Surrogate-model predictions

Crystal  Functional  Remark  Work of separation [J/m²]
TiAl(110) [P4/mmm]/RbCl(100) [Fm-3m] interface  ML-r2SCAN+rVV10  this method failed a lab check: work of separation  0.28
Ta(100) [Im-3m]/Mg(0001) [P6_3/mmc] interface  ML-r2SCAN+rVV10  -  2.35
Cd(0001) [P6_3/mmc]/CuInTe2(110) [I-42d] interface  ML-r2SCAN+rVV10  this method failed a lab check: work of separation  0.56
Ta2O5(110) with a Pt(111) overlayer  ML-r2SCAN+rVV10  this method failed a lab check: a work of adhesion's change between two substrates  1.17